- MnSnVO6 in #13: ML-r2SCAN and PBEsol+U ε_inf 8.9
- NiPd4 in #87, (101)-oriented surface: ML-r2SCAN meta-GGA work function φ 4.68 eV
- InAs/GaAs0.5Sb0.5 on GaSb(001): ML-HSE06+SOC (remark: this method failed a lab check) conduction-band offset (GaAs0.5Sb0.5 minus InAs) 0.44 eV
- amorphous W0.39Sc0.39B0.22O1.703N0.255: ML-r2SCAN+rVV10 (remark: a learned potential made the glass) energy of formation from the elements -2.63 eV per atom
- TiSe2/1L-InSe: ML-r2SCAN+rVV10 with HSE06 band edges (remark: this method failed a lab check) n-type barrier height 1.34 eV
- Cs2BaO2 in #166, (21-31)-oriented surface: ML-r2SCAN+rVV10 valence band maximum below the vacuum level 1.77 eV
- ThPSe in #129, (102)-oriented surface: an ML model of the study of adsorption in HSE06 (starting from r2SCAN's structures) energy of adsorption of H2O from the Heyd–Scuseria–Ernzerhof (HSE06) functional -0.97 eV
- Cu3Cd2Al in #213: ML-r2SCAN meta-GGA predicted bandgap 0.00 eV
- BaCaCuF6 in #74: ML-r2SCAN meta-GGA conduction-band effective mass 20.1 m_0
- TiCa2Zr3N6 in #12, (10-1)-oriented surface: ML-r2SCAN meta-GGA surface formation energy 1.16 J/m²
- Fe6Co9Mo4Pd9Ru8 in Cmm2: ML-r2SCAN meta-GGA formation energy from the elements 0.02 eV per atom
- MgMo2S3 in #194: ML-r2SCAN meta-GGA shear modulus G 55 GPa
- amorphous SiO2/HfO2 with an oxide layer of 75% Ac and 25% Ag: ML-r2SCAN meta-GGA (remark: a learned potential made the glass; this method failed a lab check; the HfO2 is largely crystalline) threshold voltage shift -0.802 V
- NdMnAsO in #129, oxygen vacancy migration, ion charge: -2, path: the easiest: ML-r2SCAN on a learned potential's paths diffusion barrier 1.46 eV
- amorphous As28Ge6S66: ML-r2SCAN+rVV10 (remark: a learned potential made the glass) gravimetric density 2.87 g/cm3
- Ba3Ge4S in #140, (211)-oriented surface: ML-r2SCAN+rVV10 valence band maximum below the vacuum level 2.97 eV
- Cs2Li2PuO4 in #12: ML-DD-RSH-CAM with spin-orbit coupling predicted bandgap 4.78 eV
- NaCaP in #194: ML-r2SCAN meta-GGA (remark: without LO-TO splitting) ω_max(Γ) 287 cm^-1
- La3TeO6Cl3 in #176: ML-r2SCAN meta-GGA shear modulus G 42.3 GPa
- amorphous Al0.6La0.4O0.91N0.39/GaN stack: ML-r2SCAN with hybrid band edges (remark: a learned potential made the glass; this method failed a lab check) electron tunneling barrier 1.54 eV
- ordered Hg0.25Cd0.75S in #221, (211)-oriented surface: ML-r2SCAN+rVV10 surface formation energy 0.56 J/m²
- Ni(111)/In2O3(110) (bixbyite type) interface: ML-r2SCAN+rVV10 with HSE06 band edges n-type barrier height -0.11 eV
- Bi(0001)/1L-Sb2Te3: ML-r2SCAN+rVV10 with HSE06 band edges (remark: this method failed a lab check) n-type barrier height -0.25 eV
- ScIn2W4N6 in #166: ML-r2SCAN+rVV10 B0 232 GPa
- Sr2NbPtF12 in #19: ML-HSE06 hybrid DFT ε_inf 2.39
- YAl3V12CrSb4 in #2: ML-DFT (PBEsol) B0 145 GPa
- Ag2SiSe3 in Imm2, (100) surface: ML-r2SCAN meta-GGA valence band maximum below the vacuum level 5.50 eV
- CsGa3Te8Br12 in #155: ML-HSE06 hybrid DFT predicted bandgap 2.15 eV
- Ge7Sn9 in Pm: ML-r2SCAN meta-GGA (remark: without LO-TO splitting) ω_max(Γ) 241 cm^-1
- La4Al2O9 in #14, interstitial potassium, in the growth environment that most promotes this defect: ML-r2SCAN with HSE06 band edges (remark: further charges may be stable) defect formation energy E^f for a mid-gap Fermi level 0.49 eV
- Sc2Bi2Mo4WO20 in #74: ML-r2SCAN+rVV10 predicted bandgap 0.00 eV
- Nb2PdC in P63/mmc, (0001) surface: ML-r2SCAN meta-GGA meta-GGA (r2SCAN) adsorption energy for *H -1.09 eV